{"formula": "Ga2Ba3As4", "sg": "C2/c", "xc": "ML-r2SCAN+rVV10", "remark": "without LO-TO splitting", "top optical phonon [cm⁻¹]": 240}
{"formula": "YCuS2(001) covered by aluminum nitride (11-20), coincidence cell 2", "xc": "ML-r2SCAN+rVV10 with HSE06 band edges", "valence offset (film less substrate) [eV]": -1.04}
{"formula": "Sn3CdO7", "sg": "P63", "xc": "ML-DFT-r2SCAN", "bulk modulus [GPa]": 143}
{"formula": "platinum ditelluride monolayer supported on indium(101)", "xc": "ML-r2SCAN+rVV10", "unrelaxed work of separation [J/m²]": 0.57}
{"formula": "La0.5Bi0.5Al0.75Sc0.25O3/LaAl0.5Y0.5O3 heterojunction, (001) orientation, at the in-plane lattice constant of Y0.5Bi0.5Ga0.25Lu0.75O3", "xc": "an ML model of a dielectric-dependent hybrid with spin–orbit coupling", "remark": "this method failed a lab check", "hole barrier from the first layer into the second [eV]": 0.28}
{"formula": "W4Ag3Co27Ta2", "sg": "C2/m", "xc": "ML-DFT-r2SCAN", "plasma frequency [eV]": 2.55}
{"formula": "AuNi3Cu2ZnSc", "sg": "I-4m2", "xc": "ML-DFT-r2SCAN", "resistivity at 300 K [μΩ cm]": 10.2}
{"formula": "CuLiRb2Cl6", "sg": "Fm-3m", "xc": "ML-DFT-r2SCAN", "hole mass [m_e]": 1.84}
{"formula": "Zr2Sc2O5S2", "sg": "I4/mmm", "xc": "ML-DFT-HSE06", "electronic permittivity": 5.02}
{"formula": "CoMn3SnSc", "sg": "P213", "xc": "ML-r2SCAN, quasi-harmonic to first order", "mean linear thermal expansion at 300 K by r2SCAN [10⁻⁶/K]": 14.7}
{"formula": "Zn4FeAlO7", "sg": "P2/m", "xc": "ML-r2SCAN+U", "hole mass [m_e]": 3.08}
{"formula": "Cu6DyAgO8", "sg": "Pm-3", "xc": "ML-r2SCAN+U, with PBEsol+U's ε∞", "static permittivity": 16.4}
{"formula": "Ag", "sg": "Fm-3m", "case": "dilute Al impurity", "xc": "ML-DFT-r2SCAN", "heat of solution from its element [eV]": -0.16}
{"formula": "SnGaAlSe", "sg": "I-42d", "xc": "ML-DFT-r2SCAN", "mean linear thermal expansion at 300 K [ppm/K]": 8.2}
{"formula": "Sc3Ir2Sn3", "sg": "P-62m", "xc": "ML-DFT-r2SCAN", "shear modulus [GPa]": 57}
{"formula": "molybdenum disulfide monolayer supported on nickel(111)", "xc": "ML-r2SCAN+rVV10", "unrelaxed work of separation [J/m²]": 1.46}
{"formula": "SnLa3Ge", "sg": "Cmmm", "xc": "ML-r2SCAN+rVV10", "bulk modulus [GPa]": 54}
{"formula": "Cd3Be2O5", "sg": "Pca21", "xc": "ML-DFT-r2SCAN", "estimated band gap [eV]": 0.99}
{"formula": "Sn4Ni8Hf7Sb4", "sg": "I-4m2", "xc": "ML-DFT-HSE06", "estimated band gap [eV]": 0.53}
{"formula": "BiZr7Sr7As14", "sg": "P-4m2", "xc": "ML-DFT-r2SCAN", "shear modulus [GPa]": 42.8}
{"formula": "Ga4Cs3H12", "sg": "P1", "case": "300 K", "xc": "ML-DFT-r2SCAN", "isotopically pure lattice thermal conductivity [W/(m K)]": 0.52}
{"formula": "amorphous As7Te93", "xc": "ML-DFT-r2SCAN", "remark": "a learned potential made the glass", "static dielectric constant": 38.0}
{"formula": "ScAgBaS3", "sg": "Cmcm", "xc": "ML-DFT-r2SCAN", "electronic permittivity": 6.67}
{"formula": "Pt2Ir3Ga3MnSc6", "sg": "Imm2", "xc": "ML-DFT-r2SCAN", "energy of formation [eV per atom]": -0.98}